Within ML-r²SCAN, (SiO2)0.711(Sc2O3)0.111(MgO)0.178 glass (remark: a learned potential made the glass) is found to have a ΔEf of -3.06 eV atom⁻¹.